{"compound": "MgRu2Sn", "space_group": "Fm-3m", "method": "ML-PBEsol", "resistivity at 300 K [μΩ cm]": 9.3}
{"compound": "film of cubic NbRuSb(110) on hexagonal MoSe2(0001)", "method": "ML-r2SCAN+rVV10 with HSE06 band edges", "valence offset (film less substrate) [eV]": 0.53}
{"compound": "amorphous Sb28Se40Bi32", "method": "ML-r2SCAN+rVV10", "remark": "a learned potential made the glass", "Young's modulus [GPa]": 25.3}
{"compound": "Gd2MoO6", "space_group": "P212121", "method": "ML-r²SCAN", "remark": "without LO-TO splitting", "highest zone-center phonon [cm-1]": 840}
{"compound": "YRhIr2O6", "space_group": "C2/c, No. 15", "method": "ML-r2SCAN, quasi-harmonic to first order", "mean linear thermal expansion at 300 K by r2SCAN [10⁻⁶/K]": 4.6}
{"compound": "LiCuCO3", "space_group": "P21/c", "system": "F on O's site", "method": "ML-DD-RSH-CAM", "remark": "further charges may be stable", "transition level above valence band (+1/0) [eV]": 2.15}
{"compound": "RuB4", "space_group": "Pmmn, No. 59", "system": "(100) face", "method": "ML-r²SCAN", "work function [eV]": 5.21}
{"compound": "Mg3Cu2Sb3Te6Ir10", "space_group": "P3m1", "method": "ML-r²SCAN", "resistivity at 300 K [μΩ cm]": 58}